# Values estimated by a neural network for known or invented materials (not simulated directly)

Task: estimate the ML-r²SCAN+rVV10 result for CuPdSrBa (space group R3m, #160).
Answer: reflectance (550 nm) 43.2 %

Task: estimate the ML-r2SCAN result for Ga₅CaN₂ (space group Immm, #71).
Answer: reflectance (550 nm) 46.4 %

Task: estimate the ML-r2SCAN result for UNbSe₃ (space group Pnma, #62).
Answer: reflectance (550 nm) 32.1 %

Task: estimate the ML-r2SCAN result for GaZrHf₂ (space group P4/mmm, #123).
Answer: reflectance (550 nm) 59.4 %

Task: estimate the ML-r²SCAN+rVV10 result for Sr2Ga4TbSb3 (space group P-4m2).
Answer: reflectance (550 nm) 50.1 %

Task: estimate the ML-r2SCAN result for Pt₂RhNi₂W (space group Pmc2₁, #26).
Answer: reflectance (550 nm) 64.7 %

Task: estimate the ML-r2SCAN result for RhCu₄Y₃ (space group P4/mmm, #123).
Answer: reflectance (550 nm) 49.7 %

Q: What does ML-r2SCAN give for BaPtZnAs2 (space group P4/nmm)?
A: The reflectance (550 nm) is 36.2 %.

Task: estimate the ML-r2SCAN result for Au₁₄Rh₈TiY₂₁ (space group P-3, #147).
Answer: reflectance (550 nm) 50.4 %

Task: estimate the ML-r2SCAN result for Ga₃Ir₄MgSc₂ (space group P-4m2, #115).
Answer: reflectance (550 nm) 54.2 %

Q: What does ML-r2SCAN give for Sn₂Ni₄La₃ (space group C2/m, #12)?
A: The reflectance (550 nm) is 50.8 %.

Q: What does ML-r2SCAN give for Ga₂Pt₂Ba (space group P4/nmm, #129)?
A: The reflectance (550 nm) is 58.7 %.

Q: What does ML-r2SCAN give for Rb3Ac2In14Co (space group R-3m)?
A: The reflectance (550 nm) is 63.6 %.

Q: What does ML-r2SCAN give for Ca₂Ge₃ZnGa₄ (space group P-4m2, #115)?
A: The reflectance (550 nm) is 59.3 %.

Task: estimate the ML-r2SCAN result for La₄OF₃ (space group Cmmm, #65).
Answer: reflectance (550 nm) 60.9 %

Task: estimate the ML-r2SCAN result for PdSc₂Si (space group R-3m, #166).
Answer: reflectance (550 nm) 44.8 %

Q: What does ML-r2SCAN give for Mg₃Si (space group Cmmm, #65)?
A: The reflectance (550 nm) is 69.1 %.

Task: estimate the ML-r2SCAN result for Mg₅Sc (space group P-62m, #189).
Answer: reflectance (550 nm) 69.2 %

Q: What does ML-r2SCAN give for VMn₂Si₃Ge₂C₂ (space group P4/mmm, #123)?
A: The reflectance (550 nm) is 50.0 %.

Q: What does ML-r2SCAN give for Sn₈Ni₄Al₄Y₇Ca (space group Pm, #6)?
A: The reflectance (550 nm) is 49.5 %.

Q: What does ML-r2SCAN give for Ni₂CeSi₂C (space group P3m1, #156)?
A: The reflectance (550 nm) is 45.5 %.

Task: estimate the ML-r2SCAN result for Ba₂MgGe₄Sn₃ (space group P-4m2, #115).
Answer: reflectance (550 nm) 55.0 %

Task: estimate the ML-r2SCAN result for ZrHoGe₂ (space group Cmcm, #63).
Answer: reflectance (550 nm) 46.2 %

Task: estimate the ML-r2SCAN result for Ca4Ga3Sn4Rh2 (space group Pc).
Answer: reflectance (550 nm) 54.7 %